Surrogate-model predictions for known or invented materials:

When AcYbO3 in Pnma is calculated with ML-r²SCAN, the mh* is 3.4 m₀.